ML estimates for possibly hypothetical materials (not simulated directly):

Formula & Theory & Remark & Separation work [J m-2] \\
\hline
Au (001) on top of rock salt-structured VC (001) & ML-r²SCAN+rVV10 & this method failed a lab check & 1.8 \\
La(111) on W-ended W2B(001) (CuAl2 structure) & ML-r²SCAN+rVV10 & this method failed a lab check & 3.2 \\
CoAl (110) on top of Pt-terminated delafossite-structured PtCoO$_2$ (0001) & ML-r²SCAN+rVV10 & this method failed a lab check & 5.5 \\
Pb (111) on top of δ-MoN-structured MoN (10−11) & ML-r²SCAN+rVV10 & this method failed a lab check & 1.7 \\
Bi (0001) on top of orthorhombic perovskite-structured NaTaO$_3$ (120) & ML-r²SCAN+rVV10 & this method failed a lab check & 0.2 \\
Ni (111) on top of Mo-terminated tungsten carbide-structured MoC (0001) & ML-r²SCAN+rVV10 & this method failed a lab check & 5.0 \\
Pb(001) on PtCoO2(11−20) (delafossite structure) & ML-r²SCAN+rVV10 & this method failed a lab check & 1.5 \\
Mo(110) on TiSi2(111) (C54 structure) & ML-r²SCAN+rVV10 & this method failed a lab check & 4.2 \\
W (110) on top of SiC (110) (zinc blende type) & ML-r²SCAN+rVV10 & this method failed a lab check & 4.2 \\
Cd (0001) on top of β-YF3-structured YF$_3$ (001) & ML-r²SCAN+rVV10 & this method failed a lab check & 0.5 \\
Cu$_3$Au (111) on top of Al-terminated 211 MAX-structured V$_2$AlC (0001) & ML-r²SCAN+rVV10 & this method failed a lab check & 3.2 \\
Bi (0001) on top of rock salt-structured VN (110) & ML-r²SCAN+rVV10 & this method failed a lab check & 1.1 \\